1. Hg2GeSe4 (I-4, #82): ML-DFT (r2SCAN) electronic permittivity by r2SCAN 9.3
2. Rb2Mg3GeAs4 (C222, #21): ML-DFT (r2SCAN) electronic permittivity by r2SCAN 6.89
3. Cs2Al(HPO3)2Cl (P-3m1, #164): ML-DFT (r2SCAN) electronic permittivity 2.43
4. CuBTeS (I212121, #24): ML-hybrid DFT (HSE06) electronic permittivity 8.4
5. Li4P4O8Cl4H4·4H2O (P-1, #2): ML-DFT (r2SCAN) electronic permittivity 2.33
6. Mg2In3TiS8 (R-3m, #166): ML-r²SCAN and HSE06 electronic permittivity 5.62
7. BaAg2SiSe4 (P3121, #152): ML-hybrid DFT (HSE06) electronic permittivity 6.11
8. zinc silicate (P4122, #91): ML-DFT (r2SCAN) electronic permittivity 3.65
9. Al2Zn3Si6Ni3W3N18 (P21/c, #14): ML-DFT (r2SCAN) electronic permittivity by r2SCAN 7.28
10. RbLiCd3O4 (Cm, #8): ML-DFT (r2SCAN) electronic permittivity 4.41
11. iron(III) tantalate (C2/m, #12): ML-hybrid DFT (HSE06) electronic permittivity 4.46
12. KLi2Cl3O12 (I41/a, #88): ML-DFT (r2SCAN) electronic permittivity by r2SCAN 2.28